Surrogate-model predictions

Formula & Space group & Case & Theory & Remark & Result \\
\hline
w-aluminum nitride & - & Li_Al–Li_i pair & estimated HSE06 & shallow levels aren't counted & acceptor level (-/0) above Ev 1.18 eV \\
cubic scandium oxide & - & V_Sc–V_Sc pair & ML-predicted HSE06 & shallow levels aren't counted & transition level (6-/4-) above Ev 2.72 eV \\
zinc-blende Si0.5Ge0.5 & F-43m & Cd_Si–P_Ge pair, an ordered alloy & surrogate HSE06 & shallow levels aren't counted & acceptor level (-/0) above Ev 0.23 eV \\
cubic yttrium oxide & - & F_O–Mn_i pair & ML-HSE06 & shallow levels aren't counted & donor level (0/+) above Ev 4.65 eV \\
hafnium oxide & Pca2_1 & C_O–W_Hf pair & surrogate HSE06 & shallow levels aren't counted & transition level (4-/3-) above Ev 5.36 eV \\
diamond cubic silicon & - & Ag_Si–F_i pair & surrogate HSE06 & shallow levels aren't counted & acceptor level (-/0) above Ev 0.84 eV \\
4H-silicon carbide & - & Zn_Si–N_i pair & estimated HSE06 & shallow levels aren't counted & double acceptor level (2-/-) above Ev 2.39 eV \\
HfSiO4 & I41/amd & vacancy of O next to interstitial Na & estimated HSE06 & shallow levels aren't counted & acceptor level (-/0) above Ev 5.84 eV \\